These calculated values have been blurred a little, so none is exact

approximate HSE06 gives a complex of the Be-on-Si substitution and a single Sc atom replacing Si at nearest-neighbour separation in 4H-SiC (remark: Be_Si–Sc_Si can rearrange into a lower defect) a -1/-2 ionization level above the VBM of 1.67 eV.